Neural-network predictions for known or invented materials (not simulated directly)

Within ML-r²SCAN+U, the (01$\bar{1}$2) CoYO$_{3}$ surface (R3c) is found to have a surface energy of 1.6 J/m².

The (130) surface of Ta3SnO (Cmcm) was studied in ML-r2SCAN meta-GGA, where its surface energy equals 1.1 J/m².

Within ML-r2SCAN meta-GGA, the (210) Sc$_{3}$AlC surface (Pm$\bar{3}$m) is found to have a surface energy of 2.0 J/m².

the (20$\bar{2}$1) titanium ditelluride surface (P$\bar{3}$m1) was studied in ML-r²SCAN+rVV10, where its surface energy equals 0.3 J/m².

the (210) copper(II) arsenate surface (P4$_{3}$32) was studied in ML-r²SCAN+U, where its surface energy equals 0.9 J/m².

the (331) NbMoZn$_{4}$ surface (F$\bar{4}$3m) was studied in ML-r2SCAN meta-GGA, where its surface energy equals 2.1 J/m².

Within ML-r2SCAN meta-GGA, the (101) Zn$_{4}$TeSe$_{2}$S surface (I$\bar{4}$2m) is found to have a surface energy of 0.5 J/m².

Within ML-r2SCAN meta-GGA, a (100)-oriented surface of ScMnTl2SiO7 (P-1) is found to have a surface energy of 0.5 J/m².